Machine-learning estimates, not calculations

When Al on Si's site next to Li on Si's site in low quartz (SiO2) is calculated with ML-estimated HSE06, the complex binding energy, Al_Si(0) + Li_Si(+1) → Al_Si–Li_Si(+1) is 1.81 eV.
We ran estimated HSE06 on the first-neighbour pair formed by a single Be interstitial and a single Nb atom replacing Al in alpha-Al2O3 (R-3c) and found that its neutral complex dissociation energy is 1.42 eV.
We ran ML-predicted HSE06 on As on the O sublattice with P on the O sublattice as its nearest neighbour in β-Ga2O3 and found that its reaction energy gain for As_O(+3) + P_O(+3) → As_O–P_O(+6) is -0.69 eV.
We ran ML-HSE06 on P occupying one O site in the first coordination shell of an empty Mg lattice site in rock-salt MgO and found that its stabilization energy of the pair in P_O(0) + v_Mg(-2) → P_O–v_Mg(-2) is 1.06 eV.